# Surrogate-model predictions for real and hypothetical materials (not simulated directly)

| Formula | Symmetry | Method | Modulus of elasticity in tension [GPa] |
|---|---|---|---|
| GaIrO4H | Imma, no. 74 | ML-r2SCAN+U | 193 |
| BeHf2GeSe | P-6m2, no. 187 | ML-r2SCAN+rVV10 | 240 |